compound & functional & remark & W_sep (unrelaxed) [J/m²] \\
\hline
crystalline Nb3Cd/a-Al2O3 stack & ML-DFT-r2SCAN & a learned potential made the glass & 2.36 \\
largely disordered Ti3Zr/a-Al2O3 stack, with 4.5 interfacial O atoms per nm² & ML-DFT-r2SCAN & a learned potential made the glass & 3.17 \\
Zr3Ba/a-Al2O3 stack, with 4.5 interfacial O atoms per nm² & ML-DFT-r2SCAN & a learned potential made the glass & 2.39 \\
Ta3W on amorphous HfSiO4 & ML-DFT-r2SCAN & a learned potential made the glass & 2.27 \\
Al3Na/a-ZrO2 stack, with 7 interfacial O atoms per nm² & ML-DFT-r2SCAN & a learned potential made the glass & 3.32 \\
largely disordered AlZn/a-Al2O3 stack & ML-DFT-r2SCAN & a learned potential made the glass & 1.70 \\
crystalline hafnium nitride/a-ZrO2 stack, with 4.5 interfacial O atoms per nm² & ML-DFT-r2SCAN & a learned potential made the glass & 5.53 \\
largely disordered HfPt/a-Al2O3 stack & ML-DFT-r2SCAN & a learned potential made the glass & 3.83 \\
crystalline Pb3Ta/a-ZrO2 stack, with 7 interfacial O atoms per nm² & ML-DFT-r2SCAN & a learned potential made the glass & 2.58 \\
crystalline Os3MoC4/a-HfO2 stack & ML-DFT-r2SCAN & a learned potential made the glass & 1.74 \\
Sb3N on amorphous ZrO2 & ML-DFT-r2SCAN & a learned potential made the glass & 0.64 \\
crystalline Mo3Zn/a-ZrO2 stack, with 7 interfacial O atoms per nm² & ML-DFT-r2SCAN & a learned potential made the glass & 2.56 \\
LaAg/a-ZrO2 stack & ML-DFT-r2SCAN & a learned potential made the glass & 3.40 \\
CoSr/a-SiO2 stack & ML-DFT-r2SCAN & a learned potential made the glass & 2.23 \\
crystalline Ta3Al/a-ZrO2 stack & ML-DFT-r2SCAN & a learned potential made the glass & 3.55 \\
Nb3Au/a-Al2O3 stack & ML-DFT-r2SCAN & a learned potential made the glass & 1.72 \\